At the ML-r²SCAN level, the (001) surface of MnFeS2 (Pnma, orthorhombic) (from the bulk band edges) shows an ionization energy of 5.4 eV.
At the ML-HSE level, the (20-1) surface of Cs2Cd2InAlTe6 (C2/c) (from the bulk band edges) shows an ionization energy of 4.9 eV.
At the ML-r²SCAN level, the (221) surface of SrNb2O6 (strontium metaniobate) (Pbcn, orthorhombic) (from the bulk band edges) shows an ionization energy of 7.5 eV.
At the ML-r²SCAN+rVV10 level, the (130) surface of CaSc3Bi9Te18Se2 (Cmcm, orthorhombic) (from the bulk band edges) shows an ionization energy of 5.0 eV.
According to ML-HSE, the (-111) surface of Er(ClO4)3·H2O (P-1, triclinic) (from the bulk band edges) (remark: 4f levels left out) has an ionization energy of 9.8 eV.
According to ML-r²SCAN, the (010) surface of GaZr3N5 (Pbam, orthorhombic) (from the bulk band edges) has an ionization energy of 4.9 eV.
At the ML-HSE level, the (01-18) surface of HgMgSeS (R3m, rhombohedral) (from the bulk band edges) shows an ionization energy of 5.9 eV.
According to ML-HSE, the (0001) surface of MnRuF6 (R-3, rhombohedral) (from the bulk band edges) has an ionization energy of 8.7 eV.
According to ML-HSE, the (10-13) surface of Mg2Al2Po5 (P-3m1, trigonal) (from the bulk band edges) has an ionization energy of 4.9 eV.
At the ML-r²SCAN level, the (21-30) surface of LaF3 (lanthanum trifluoride) (P6_3/m, hexagonal) (from the bulk band edges) shows an ionization energy of 9.2 eV.
According to ML-r²SCAN, the (100) surface of BaSiO3 (C2/c) (from the bulk band edges) has an ionization energy of 5.6 eV.
At the ML-HSE level, the (10-1) surface of Na3TaO4 (sodium orthotantalate) (C2/c, monoclinic) (from the bulk band edges) shows an ionization energy of 6.3 eV.
At the ML-r²SCAN level, the (11-1) surface of C12H8N2O4S2 (C2/c, monoclinic) (from the bulk band edges) shows an ionization energy of 5.8 eV.
According to ML-HSE, the (010) surface of BaSr3Zr7C14O39 (Pbam, orthorhombic) (from the bulk band edges) has an ionization energy of 7.0 eV.
According to ML-r²SCAN+rVV10, the (10-10) surface of Mg3InBi2P (P6_3mc, hexagonal) (from the bulk band edges) has an ionization energy of 4.3 eV.
According to ML-r²SCAN, the (011) surface of GeSnO3 (P2/c) (from the bulk band edges) has an ionization energy of 5.7 eV.
According to ML-HSE, the (100) surface of Sr2InMoO5N (P2_1/c, monoclinic) (from the bulk band edges) has an ionization energy of 6.7 eV.
According to ML-HSE, the (02-21) surface of Dy2O3 (dysprosium(III) oxide) (R-3m, rhombohedral) (from the bulk band edges) (remark: 4f levels left out) has an ionization energy of 6.4 eV.
According to ML-HSE, the (111) surface of Fr2ZrBr6 (Fm-3m) (from the bulk band edges) has an ionization energy of 6.9 eV.
According to ML-HSE, the (100) surface of KMo6Cl13 (P-1, triclinic) (from the bulk band edges) has an ionization energy of 7.0 eV.
At the ML-HSE level, the (001) surface of Sr4MgS5 (I4/mmm) (from the bulk band edges) shows an ionization energy of 5.1 eV.
According to ML-HSE, the (100) surface of AlS6F2 (C2/m, monoclinic) (from the bulk band edges) has an ionization energy of 6.5 eV.
According to ML-r²SCAN, the (10-10) surface of ScAl3C3 (P6_3/mmc, hexagonal) (from the bulk band edges) has an ionization energy of 3.9 eV.
According to ML-r²SCAN+rVV10, the (210) surface of Cs2Tl2SiAs4S12 (P222, orthorhombic) (from the bulk band edges) has an ionization energy of 5.6 eV.
At the ML-HSE level, the (100) surface of MnGeO4 (Cmmm) (from the bulk band edges) shows an ionization energy of 8.9 eV.
At the ML-r²SCAN+rVV10 level, the (001) surface of SrLa2Br8 (C2/m) (from the bulk band edges) shows an ionization energy of 7.2 eV.
At the ML-HSE level, the (0001) surface of Be2C (beryllium carbide) (P6_3mc, hexagonal) (from the bulk band edges) shows an ionization energy of 3.7 eV.
At the ML-r²SCAN level, the (101) surface of BaGa2O4 (barium gallate) (Pnma, orthorhombic) (from the bulk band edges) shows an ionization energy of 5.8 eV.
According to ML-HSE, the (101) surface of La4Y2O9 (P2_1/c, monoclinic) (from the bulk band edges) has an ionization energy of 5.9 eV.
According to ML-r²SCAN+rVV10, the (102) surface of ErAs2 (P2_1/c, monoclinic) (from the bulk band edges) (remark: 4f levels left out) has an ionization energy of 4.4 eV.
According to ML-HSE, the (110) surface of Li3NbO4 (lithium orthoniobate) (C2/c, monoclinic) (from the bulk band edges) has an ionization energy of 7.1 eV.
At the ML-HSE level, the (10-1) surface of Ni(MoO)2(PO4)2 (P2_1/c, monoclinic) (from the bulk band edges) shows an ionization energy of 6.5 eV.